# Surrogate-model predictions (not simulated directly)

[ML-r2SCAN+rVV10 with HSE06 band edges] R-3 Pd20Te7(11-20) on Fm-3m KF(100), fit 2 (remark: this method failed a lab check): Schottky barrier Φ_n = 3.69 eV
[ML-r2SCAN] crystalline HfTiN2 deposited on Al2O3, with 4.5 interfacial O atoms per nm² (remark: a learned potential made the glass; this method failed a lab check): WF_eff = 4.87 eV
[ML-r2SCAN] HfIr3 on CdSe(10-10): interfacial energy = 0.90 J m⁻²
[ML-r2SCAN+U] Ti2GeO2 (space group No. 12): shear modulus = 60 GPa